compound & symmetry & system & theory & result \\
\hline
Re$_2$RuZn$_2$P$_3$(1 1 0) surface & I4mm, No. 107 & - & ML-RPBE & RPBE-calculated adsorption energy E$_{ads}$ for CO -1.77 eV \\
Zr$_2$NiCu(1 0 1) surface & Pm, No. 6 & - & an ML model of the study of adsorption in HSE06+D4 (starting from r2SCAN's structures) & energy of adsorption of hydrogen from D4-corrected HSE06 -1.14 eV \\
La$_2$GaSi(2 1 1) surface & Amm2, No. 38 & - & ML-RPBE & ΔE_N (RPBE) -1.44 eV \\
BaScBi$_{14}$Pt$_5$(0 0 1) surface & P$\bar{4}$m2, No. 115 & - & ML-RPBE & RPBE-calculated adsorption energy E$_{ads}$ for CO -0.53 eV \\
Y$_2$Co$_2$Te(0001) surface & P6$_3$/mmc, No. 194 & - & ML-RPBE & ΔE_H (RPBE) -0.69 eV \\
Mn13Ni2I24 & P-1 & (001) surface & an ML model of the study of adsorption in HSE06+D4 (starting from r2SCAN's structures) & HSE06-D4 adsorption energy of CO -0.47 eV \\
Ba$_2$Si$_2$Bi(1 1 0) surface & P4/mbm, No. 127 & - & ML-RPBE & ΔE_H (RPBE) -0.28 eV \\
Ag$_4$Zn$_8$Al(0 0 1) surface & Pmm2, No. 25 & - & ML-r2SCAN & E$_{ad}$ of O using r²SCAN -0.22 eV \\
Bi$_2$SiO$_5$(3 1 0) surface & Cmc2$_1$, No. 36 & - & an ML model of the study of adsorption in HSE06 (starting from r2SCAN's structures) & H adsorption energy (HSE06) -0.69 eV \\
Y$_2$Ni$_9$Si$_6$(10$\bar{1}$0) surface & P6/mmm, No. 191 & - & ML-r2SCAN & CO adsorption energy using the regularized-restored SCAN (r²SCAN) functional -1.93 eV \\
CoSc$_3$Zn$_4$(0 1 1) surface & P2$_1$/m, No. 11 & - & ML-RPBE & RPBE-calculated adsorption energy E$_{ads}$ for CO -1.82 eV \\
Ag$_2$PdIrF$_8$(1 0 1) surface & P$\bar{1}$, No. 2 & - & ML-r2SCAN & E$_{ad}$ of O using r²SCAN 2.48 eV \\
Zr3InH2 & Ama2 & (100) surface & ML-RPBE & ΔE_O (RPBE) -2.46 eV \\
CsLiCeTe3 & P21 & (100) surface & an ML model of the study of adsorption in HSE06 (starting from r2SCAN+rVV10's structures) & O adsorption energy (HSE06) 1.34 eV \\
CoRhSi & F-43m & (111) surface & ML-RPBE & ΔE_S (RPBE) -1.04 eV \\
Ca$_5$La$_5$Cu$_{10}$Ni$_2$Au$_2$(2 0 $\bar{1}$) surface & C2/m, No. 12 & - & ML-RPBE & ΔE_H (RPBE) -0.48 eV \\
Y3Si3Tc9As4Ru6 & Imma & (101) surface & ML-RPBE & ΔE_C (RPBE) 1.59 eV \\
VCoB$_2$(0 1 0) surface & Pnma, No. 62 & - & an ML model of the study of adsorption in HSE06 (starting from r2SCAN's structures) & H adsorption energy (HSE06) -0.94 eV \\
Mg$_2$Zr$_6$N$_7$(1 1 0) surface & Fm$\bar{3}$m, No. 225 & - & ML-RPBE & ΔE_O (RPBE) -2.27 eV \\
GaFe$_6$GeMo$_6$C(0 1 0) surface & Cmc2$_1$, No. 36 & - & ML-r2SCAN & E$_{ad}$ of H using r²SCAN -0.67 eV \\
LaNiZn & Pnma & (101) surface & an ML model of the study of adsorption in HSE06+D4 (starting from r2SCAN's structures) & energy of adsorption of hydrogen from D4-corrected HSE06 -0.79 eV \\
TiNbB$_4$(10$\bar{1}$2) surface & P6/mmm, No. 191 & - & ML-RPBE & ΔE_H (RPBE) -0.62 eV \\
LiSr$_3$Sn(0 0 1) surface & Cmcm, No. 63 & - & an ML model of the study of adsorption in HSE06 (starting from r2SCAN's structures) & N adsorption energy (HSE06) -1.06 eV \\
Ga$_9$Ge$_2$SiBiAs$_5$(6 1 0) surface & C2, No. 5 & - & ML-RPBE & ΔE_O (RPBE) 0.08 eV \\
Ti$_4$Au$_4$N$_3$(01$\bar{1}$2) surface & R$\bar{3}$m, No. 166 & - & ML-RPBE & ΔE_H (RPBE) -0.32 eV \\
Pd$_3$InC(1 0 0) surface & Pm$\bar{3}$m, No. 221 & - & ML-RPBE & ΔE_O (RPBE) 0.73 eV \\
Sr$_3$La$_2$(1 1 3) surface & Cmcm, No. 63 & - & ML-RPBE & ΔE_H (RPBE) -0.74 eV \\
Fe3SV4O16 & C2 & (100) surface & ML-BEEF-vdW, on RPBE's structures & energy of adsorption E$_{ad}$ of hydrogen at the BEEF-vdW level -0.86 eV \\
Sc4SiSe3 & P2/c & (100) surface & ML-RPBE & ΔE_O (RPBE) -1.18 eV \\
ZrCo$_2$SiC(0 0 1) surface & Cmcm, No. 63 & - & ML-RPBE & RPBE-calculated adsorption energy E$_{ads}$ for COOH -1.59 eV \\
Lu$_2$Si$_2$Ir$_6$O$_{19}$(1 1 0) surface & I23, No. 197 & - & ML-RPBE & RPBE-calculated adsorption energy E$_{ads}$ for OH -0.29 eV \\
LaYAlSi(0 0 1) surface & Amm2, No. 38 & - & ML-RPBE & ΔE_O (RPBE) -1.88 eV \\